Estimated by a model fitted to DFT

We ran ML-predicted r²SCAN+rVV10 on Cmce CoGe2(111) on C2/m Gd3BiO3(100) (remark: this method failed a lab check: work of separation) and found that its work of separation is 1.23 J m-2.

We ran ML-predicted r²SCAN+rVV10 on Ir₂Si (100) [Pnma]/YSi₂ (101̄0) [P6/mmm] and found that its work of separation is 4.95 J m-2.

When CaPdF₆ (011̄2) [R3̄]/Ga₂O₃ (0001) [R3̄c] is calculated with ML-predicted r²SCAN+rVV10, the work of separation is 0.6 J m-2.

When Ni₃N (112̄1) [P6₃22]/Au (111) [Fm3̄m] is calculated with ML-predicted r²SCAN+rVV10, the work of separation is 2.88 J m-2.

We ran ML-predicted r²SCAN+rVV10 on BaSnO₃ (100) [Pm3̄m]/CuFeO₂ (011̄2) [R3̄m] and found that its work of separation is 2.07 J m-2.

We ran ML-predicted r²SCAN+rVV10 on Fe (110)/CdF₂ (111) (fluorite structure) (remark: this method failed a lab check: a work of adhesion's change between two substrates) and found that its work of separation is 1.24 J m-2.

When Zr₂Ni (101) [I4/mcm]/CdCN₂ (011̄2) [R3̄m] is calculated with ML-predicted r²SCAN+rVV10 (remark: this method failed a lab check: work of separation), the work of separation is 2.15 J m-2.

When Cmcm AgCuS(010) on F-43m ZnSe(110) is calculated with ML-predicted r²SCAN+rVV10, the work of separation is 0.52 J m-2.

When ScPt (111) [Pm3̄m]/Sb₂Se₃ (100) [Pnma] is calculated with ML-predicted r²SCAN+rVV10 (remark: this method failed a lab check: work of separation), the work of separation is 2.16 J m-2.

We ran ML-predicted r²SCAN+rVV10 on Nb₅Te₄ (100) [I4/m]/K₂S (110) [Fm3̄m] (remark: this method failed a lab check: work of separation) and found that its work of separation is 0.24 J m-2.

When Ag (111)/TaB (111) (CrB structure) is calculated with ML-predicted r²SCAN+rVV10 (remark: this method has passed no lab check, and failed one on pairs that react), the work of separation is 2.52 J m-2.

When HoS (100) [Fm3̄m]/VFeSb (100) [F4̄3m] is calculated with ML-predicted r²SCAN+rVV10 (remark: this method failed a lab check: work of separation), the work of separation is 1.75 J m-2.